- W5Si3 on Si(110): ML-r2SCAN with HSE06 band edges (remark: this method failed a lab check) electron injection barrier 0.54 eV
- NbN on ZnO(0001): ML-r2SCAN with HSE06 band edges (remark: this method failed a lab check) electron injection barrier -0.31 eV
- MgCu2 on c-BN(001): ML-r2SCAN with HSE06 band edges (remark: this method failed a lab check) electron injection barrier 3.38 eV
- Re/β-Ga2O3(010) interface: ML-r2SCAN with HSE06 band edges (remark: this method failed a lab check) electron injection barrier 0.57 eV
- ErAs on Si(001), with segregated S: ML-r2SCAN with HSE06 band edges (remark: this method failed a lab check; 4f levels left out) electron injection barrier 0.37 eV
- PtTe2 on 4H-SiC(000-1): ML-r2SCAN with HSE06 band edges (remark: this method failed a lab check) electron injection barrier 1.58 eV
- LaSi/AlN(000-1) interface: ML-r2SCAN with HSE06 band edges (remark: this method failed a lab check) electron injection barrier 2.71 eV
- Nb2Se3/Si(001) interface, with W segregated at the interface: ML-r2SCAN with HSE06 band edges (remark: this method failed a lab check) electron injection barrier 0.45 eV
- RhSi/β-Ga2O3(100) interface: ML-r2SCAN with HSE06 band edges (remark: this method failed a lab check) electron injection barrier 0.43 eV
- TaRh3/InGaP2(110) interface: ML-r2SCAN with HSE06 band edges (remark: this method failed a lab check) electron injection barrier 0.83 eV
- VPt3 on InGaP2(001): ML-r2SCAN with HSE06 band edges (remark: this method failed a lab check) electron injection barrier 0.85 eV
- TiSe/3C-SiC(110) interface: ML-r2SCAN with HSE06 band edges (remark: this method failed a lab check) electron injection barrier 0.44 eV
- PdSn/AlN(000-1) interface: ML-r2SCAN with HSE06 band edges (remark: this method failed a lab check) electron injection barrier 3.33 eV
- ScCu/AlN(0001) interface: ML-r2SCAN with HSE06 band edges (remark: this method failed a lab check) electron injection barrier 2.96 eV
- ScNiGa2/GaAs(110) interface: ML-r2SCAN with HSE06 band edges (remark: this method failed a lab check) electron injection barrier 0.42 eV
- TiPt3/Si(111) interface: ML-r2SCAN with HSE06 band edges (remark: this method failed a lab check) electron injection barrier 0.69 eV
- ErSb/AlN(000-1) interface: ML-r2SCAN with HSE06 band edges (remark: this method failed a lab check; 4f levels left out) electron injection barrier 2.34 eV
- Hf5Si3/Si(110) interface, with Zn segregated at the interface: ML-r2SCAN with HSE06 band edges (remark: this method failed a lab check) electron injection barrier 0.40 eV
- Mo3Ga/InGaAs2(001) interface: ML-r2SCAN with HSE06 band edges (remark: this method failed a lab check) electron injection barrier -0.04 eV
- Lu5Si3/c-BN(001) interface: ML-r2SCAN with HSE06 band edges (remark: this method failed a lab check) electron injection barrier 3.21 eV
- LaGe on 4H-SiC(000-1): ML-r2SCAN with HSE06 band edges (remark: this method failed a lab check) electron injection barrier 2.21 eV
- Ti3Sb/diamond(110) interface: ML-r2SCAN with HSE06 band edges (remark: this method failed a lab check) electron injection barrier 4.34 eV
- YRh2 on AlSb(001): ML-r2SCAN with HSE06 band edges (remark: this method failed a lab check) electron injection barrier 0.78 eV
- BaSi6/AlN(10-10) interface: ML-r2SCAN with HSE06 band edges (remark: this method failed a lab check) electron injection barrier 2.03 eV